compound & space group & method & efficiency of an ideal solar cell 0.5 μm thick by direct absorption [%] \\
\hline
Ba2TbVO6 & I4/m, no. 87 & ML-r2SCAN shifted to the HSE06 gap & 2.5 \\
Tl2MgThSe4 & I-42m, no. 121 & ML-r2SCAN+rVV10 shifted to the HSE06 gap & 9.2 \\